These calculated values have been blurred a little, so none is exact

{"compound": "α-Al2O3", "system": "nearest-neighbour pair of H at an interstitial site and a vacant O site", "method": "approximate HSE06", "complex binding energy, v_O(+2) + H_i(+1) → v_O–H_i(+3) [eV]": -0.02}